A fitted model's guesses for materials that may not exist (not simulated directly)

ML-r2SCAN+U run on Ni₂ScNbO₆ (space group No. 129) (remark: without LO-TO splitting) finished: top optical phonon = 789 cm-1
ML-r2SCAN0 run on NaLa₃RuO₆ (space group No. 167) (remark: without LO-TO splitting) finished: top optical phonon = 578 cm-1
ML-DFT-r2SCAN run on Sc₂Ir (space group No. 227) (remark: without LO-TO splitting) finished: top optical phonon = 291 cm-1
ML-r2SCAN+rVV10 run on Ac₂Sn₁₅As₁₃Se₄ (space group No. 123) (remark: without LO-TO splitting) finished: top optical phonon = 188 cm-1
ML-DFT-r2SCAN run on Mg₃HgAuF₁₂ (space group No. 14) (remark: without LO-TO splitting) finished: top optical phonon = 587 cm-1
ML-r2SCAN+U+rVV10 run on Mg5CrO12 (space group C2/m) (remark: without LO-TO splitting) finished: top optical phonon = 993 cm-1
ML-r2SCANh run on Ca₉Si₂Pb₃O₁₆ (space group No. 2) (remark: without LO-TO splitting) finished: top optical phonon = 928 cm-1
ML-DFT-r2SCAN run on Fr₃KNbBiF₁₂ (space group No. 225) (remark: without LO-TO splitting) finished: top optical phonon = 606 cm-1